Estimates, from a fitted model

ML-estimated incompressibility [GPa]
Mo1.5Er4.5PrS8 85
MgAs2S4 24.8
Na2AsSe2 23.5
Nb0.2W0.8 284
K2CaFe3SbF7 58
Co71Si29 221
monoclinic Eu5Ti5O17 (P21/c) 197
LaCrP3 105
Y2SnS5 81
Li2Ge4S9 28.5
CoSO4F 50
Mg0.99In0.01CO3 111
V0.51W0.49 240
SeN 12.8
NaMn3O2 82
CeAl6 81
V4.9Ta0.1Si3 193
TaNbMo 226
tetragonal Tl2Ag (I4/mcm) 48.0
ScGe6Te5AgSe3 43.1
KBr3 9.4
CrLiSe2 52
FeTe0.644S0.276 41.0
In2Ir2O7 224